crystal  symmetry  case  method  remark  (0/−) thermodynamic transition level above the valence band edge [eV]
MgSeO4  Pnma  N on O's site  ML-HSE  further charges may be stable  2.82
rhombohedral MoSe2 (molybdenum diselenide)  R3m, rhombohedral  Mn at the Mo position  ML-HSE  further charges may be stable  0.61
monoclinic AgCrHfS4  Cm, monoclinic  S vacancy  ML-DD-RSH-CAM  further charges may be stable  1.72
tetragonal ZnBeSe2  I-42d, tetragonal  Li at the Zn position  ML-r2SCAN with HSE06 band edges  further charges may be stable  0.21
In9Sn2B3O22  P-6m2  Mn on B's site  ML-DD-RSH-CAM  further charges may be stable  3.35
Sr2SnSe4  Ama2  Se on Sn's site  ML-r2SCAN+rVV10 with HSE06 band edges  further charges may be stable  1.82
La2TeO6  P21  O vacancy  ML-r2SCAN with HSE06 band edges  further charges may be stable  3.88
monoclinic InSbO3  P2/m, monoclinic  N at the O position  ML-HSE  further charges may be stable  0.99
orthorhombic Ga2AlN3  Imm2, orthorhombic  C at the N position  ML-HSE  further charges may be stable  1.27
Sr2Bi2O5  P21/m  N on O's site  ML-r2SCAN with HSE06 band edges  further charges may be stable  1.55
triclinic Al17O21N3  P1, triclinic  C at the N position  ML-r2SCAN with HSE06 band edges  further charges may be stable  3.02
rhombohedral LaCuO2  R-3m, rhombohedral  Mg at the Cu position  ML-HSE  further charges may be stable  2.92
orthorhombic Ta2AsS10  P21212, orthorhombic  antisite S on the As sublattice  ML-r2SCAN with HSE06 band edges  further charges may be stable  1.02
Be2TeS  I-42d  Li on Be's site  ML-DD-RSH-CAM  further charges may be stable  0.63
cubic ordered Sn0.875Ge0.125Se2  Pa-3, cubic  N at the Se position  ML-r2SCAN+rVV10 with HSE06 band edges  further charges may be stable  0.19
monoclinic MgBe2Se3  Cc, monoclinic  antisite Se on the Mg sublattice  ML-HSE  further charges may be stable  2.18
orthorhombic As2Te3 (arsenic tritelluride)  Cmc21, orthorhombic  As vacancy  ML-HSE  further charges may be stable  0.28
Na2HfSi2O7  P-1  F on O's site  ML-DD-RSH-CAM  further charges may be stable  7.67
hexagonal ScAl3C3  P63/mmc, hexagonal  Mg at the Sc position  ML-DD-RSH-CAM  further charges may be stable  0.00
TeO2  P212121  Sb on Te's site  ML-HSE  further charges may be stable  1.12
trigonal CsKHgF6  P3m1, trigonal  antisite Hg on the F sublattice  ML-HSE  further charges may be stable  2.76
Ag2W2O7  P-1  Nb on W's site  ML-DD-RSH-CAM  further charges may be stable  1.18
Ba5SnTe6  C2/m  Ni on Te's site  ML-r2SCAN+rVV10 with HSE06 band edges  further charges may be stable  1.32
trigonal CuBeAlSi2S7  P31, trigonal  Be vacancy  ML-HSE  further charges may be stable  0.63